All results below come from a machine-learned surrogate that estimates what the named method would give; none is a calculation or measurement. Some random noise has been added.

The value we adopt for the ML-estimated hybrid DFT (HSE06) association energy (neutral defects, positive = bound) of Cu on Mg's site next to Sb on O's site in MgO (Fm-3m) is about 2.0 eV.
Density functional theory with ML-estimated hybrid DFT (HSE06) puts the binding energy (positive if they attract) (between neutral defects) for a Ga dopant on a Ti site neighboring a Ba dopant on a Ti site in anatase titania at about -0.2 eV.
This section concerns a defect pair of interstitial C and interstitial Ag in rutile germanium oxide, whose binding energy of the complex for neutral defects (positive if bound) in ML-estimated hybrid DFT (HSE06) is 1.65 eV.
Question: For Cr on In's site next to interstitial Fe in zinc-blende InP (F-43m), what is the Eb (positive = bound) for neutral defects in ML-estimated hybrid DFT (HSE06)? Answer: 1.5 eV.
Note that the ML-estimated hybrid DFT (HSE06) pairing energy (neutral defects, positive means attraction) for the complex formed by interstitial Fe and a vanadium substitutional on Sc in C-type scandium oxide is 1.41 eV.
With exchange and correlation described by ML-estimated hybrid DFT (HSE06), the binding energy (positive if they attract) (between neutral defects) for Mo on Zr's site next to interstitial vanadium in monoclinic ZrO2 (P21/c) is 4.72 eV.
For the binding energy of the complex for neutral defects (energy cost of separating the pair) of the La_Ga–Mn_i complex in CuAu-I ordered In0.5Ga0.5As (No. 115, modeled as an ordered alloy), ML-estimated hybrid DFT (HSE06) yields about 1.0 eV.
Using ML-estimated hybrid DFT (HSE06), we find that the pairing energy (isolated neutral defects minus neutral pair, positive if bound) for the Cl adatom and Fe occupying one Te site side by side in single-layer MoTe$_2$ is 3.0 eV.
For the pairing energy for neutral pair from neutral constituents (positive if bound) for P on the O site neighboring an O interstitial in cubic Y2O3 (Ia-3, No. 206), the ML-estimated hybrid DFT (HSE06) value is 2.9 eV.
For a complex of a C interstitial defect and an As-for-O substitution in cassiterite (tin dioxide), the complex binding energy for neutral pair from neutral constituents (positive = bound) expected from ML-estimated hybrid DFT (HSE06) is 1.4 eV.
ML-estimated hybrid DFT (HSE06) | a pair made of a Na atom occupying a Mo lattice site and a Na interstitial defect in 2H-molybdenum disulfide (P6_3/mmc) | binding energy of the complex (neutral defects, energy cost of separating the pair) | 1.8 eV
With exchange and correlation described by ML-estimated hybrid DFT (HSE06), the complex binding energy for neutral pair from neutral constituents (> 0 is attractive) for Pd on Hf's site next to Ti on Si's site in HfSiO4 (I41/amd) is 0.8 eV.
Result for a Ba–Cl defect pair ($\mathrm{Ba_{Ca}}$–$\mathrm{Cl_{i}}$) in fluorite calcium difluoride, ML-estimated hybrid DFT (HSE06) level, E$_{b}$ (energy released on pairing) for neutral defects: about 1.2 eV.
For reference, the ML-estimated hybrid DFT (HSE06) complex binding energy (energy released on pairing) for neutral defects for Ca on Si's site next to interstitial Cl in Si2N2O (Cmc21) is 2.5 eV.
Modelling a complex of C replacing Si and C replacing N in β-silicon nitride with ML-estimated hybrid DFT (HSE06), one finds that the binding energy E<sub>b</sub> for neutral pair from neutral constituents (isolated defects minus complex) is 1.3 eV.
This section concerns a defect pair of Hf in an interstitial position and substitutional S on the As site in zinc-blende AlAs (F-43m), whose binding energy (positive if they attract) (between neutral defects) in ML-estimated hybrid DFT (HSE06) is 0.39 eV.
